Estimated by a model fitted to DFT

Formula & Symmetry & System & Functional & Result \\
\hline
ZnS & - & Zn-site Ta with an adjacent Zn vacancy carrying total charge -1, zinc-blende & ML-predicted HSE06 & rate-limiting migration barrier 1.67 eV \\
Si2N2O & Cmc21 & interstitially diffusing C, q = +4, orthorhombic & ML-HSE06 & kinetic barrier to long-range diffusion 1.59 eV \\
MgO & - & vacancy-mediated Te_O (V_O partner), q = +2, rock-salt & ML-estimated r2SCAN & diffusion barrier 3.37 eV \\
Al2O3 & R-3c & -2 state of Ni(Al) diffusing via V(Al), corundum & surrogate HSE06 & migration barrier 2.45 eV \\
YOF & R-3m & +2 state of the Sr interstitial, rhombohedral & ML-HSE06 & kinetic barrier to long-range diffusion 1.92 eV \\
InGaZnO4 & P2/m & interstitial Ta [+4], ordered crystalline & ML-predicted r2SCAN & migration barrier 1.42 eV \\
GaN & - & vacancy-assisted W on Ga sites (with V_Ga) carrying total charge -3, wurtzite & surrogate HSE06 & migration barrier 2.61 eV \\
SnO & P4/nmm & In migration by the interstitial mechanism, tetragonal, charge +1 & surrogate r2SCAN & activation energy for migration 0.65 eV \\
diamond & - & Bi_i with charge +3 & ML-estimated HSE06 & migration barrier 4.71 eV \\
ZrO2 & P21/c & vanadium migration by the interstitial mechanism, monoclinic, charge +3 & ML-estimated HSE06 & migration barrier 2.32 eV \\
ZnTe & - & mobile interstitial As, q = +1, zinc-blende & ML-predicted r2SCAN & migration barrier 0.49 eV \\
bcc W & - & Bi_W + V_W complex & estimated r2SCAN & migration barrier 2.28 eV \\
wurtzite ZnO & - & -2 state of diffusing S interstitials & ML-predicted HSE06 & rate-limiting migration barrier 1.14 eV \\
BeO & - & interstitial Zr with charge +4, wurtzite & ML-HSE06 & hopping barrier for long-range diffusion 2.89 eV \\
zinc-blende AlAs & - & Si in interstitial configuration in charge state +4 & ML-estimated HSE06 & hopping barrier for long-range diffusion 2.02 eV \\
TaN & P-6m2 & Mn migration by the vacancy mechanism, WC-type, on N's site, paired with a vacancy of N & ML-predicted r2SCAN & migration enthalpy 4.63 eV \\